{"formula": "AcF48Ti7Zn8", "sg": "R-3", "xc": "ML-r2SCAN0", "predicted band gap [eV]": 0.41}
{"formula": "cubic K2SiF6(111)/zircon-type ZrSiO4(110) stack", "xc": "ML-r2SCAN+rVV10", "remark": "this method failed a lab check", "work of separation [J/m²]": 0.30}
{"formula": "amorphous Hf84Y16 oxide", "xc": "ML-r2SCAN+rVV10", "remark": "a learned potential made the glass", "Young's modulus [GPa]": 145}
{"formula": "a-C-H-Si (29 at.% H and 18 at.% Si, balance C, ρ = 2.333 g/cm³)", "xc": "ML-r2SCAN+rVV10", "remark": "a learned potential made the glass", "formation energy [eV/atom]": 0.26}
{"formula": "C10Ga18Hf11O18 (0001) surface", "sg": "P-3m1", "xc": "ML-DFT-r2SCAN", "work function [eV]": 4.87}
{"formula": "Cu2InLi4Sn", "sg": "Cmc21", "xc": "ML-DFT-r2SCAN", "formation energy [eV/atom]": -0.25}
{"formula": "ScGa3 contact to β-Ga2O3(010)", "xc": "ML-r2SCAN with HSE06 band edges", "remark": "this method failed a lab check", "electron barrier [eV]": 0.07}
{"formula": "Cs4Np3UCo4S12", "sg": "P-1", "xc": "ML-r2SCAN+rVV10", "electron effective mass [m_e]": 5.3}
{"formula": "CsNpTe2", "sg": "P63/mmc", "xc": "ML-r2SCAN+rVV10", "hole mass [m_e]": 0.93}
{"formula": "cubic CeO2(111) deposited on rhombohedral YOF(01-12), fit 2", "xc": "ML-r2SCAN+rVV10 with HSE06 band edges", "valence offset (film less substrate) [eV]": 0.24}
{"formula": "amorphous silicon boron aluminum oxynitride (B/(Si+B+Al) = 0.34, Al/(Si+B+Al) = 0.12, N/(N+O) = 0.62)", "xc": "ML-r2SCAN+rVV10", "remark": "a learned potential made the glass", "formation energy [eV/atom]": -1.65}
{"formula": "B2BaHfO6", "sg": "R-3c", "case": "Hf antisite on the Ba site", "xc": "ML-DFT-HSE06", "remark": "further charges may be stable", "transition level above valence band (0/-1) [eV]": 5.26}
{"formula": "HfSi contact to In2AsP(001)", "xc": "ML-r2SCAN with HSE06 band edges", "remark": "this method failed a lab check", "electron barrier [eV]": -0.01}
{"formula": "β-In0.25Ga1.75O3/β-Al0.75In0.5Ga0.75O3 on β-Al0.5In0.25Ga1.25O3(−201)", "xc": "an ML model of a dielectric-dependent hybrid + spin-orbit coupling", "remark": "this method failed a lab check", "hole barrier from the first layer into the second [eV]": -0.15}
{"formula": "Ce3CuGa3", "sg": "Cmcm", "xc": "ML-DFT-r2SCAN", "plasma frequency [eV]": 1.72}
{"formula": "Bi2O8Sb2Si", "sg": "Pcca", "xc": "ML-DFT-r2SCAN", "mean lattice thermal conductivity with one isotope of each element at 300 K by the Boltzmann equation in r2SCAN [W/(m K)]": 1.26}